Estimates for ideal, clean interfaces

At the ML-estimated r2SCAN+rVV10 level, cubic TaC(100) deposited on fluorite-type NiSi2(111) shows an interfacial work of separation of 2.2 J/m².
At the ML-estimated r2SCAN+rVV10 level, Pb(111) on Ga-ended Ti2GaC(0001) (211 MAX structure) (remark: this method has passed no lab check, and failed one on pairs that react) shows an interfacial work of separation of 1.3 J/m².
According to ML-estimated r2SCAN+rVV10, face-centered cubic Ag(111) deposited on orthorhombic TlAgTe(001) (remark: this method failed a lab check: work of separation) has an interfacial work of separation of 1.1 J/m².
According to ML-estimated r2SCAN+rVV10, P4/mbm V3B2(201) on Pnma LaInO3(100) (remark: this method failed a lab check: work of separation) has an interfacial work of separation of 3.2 J/m².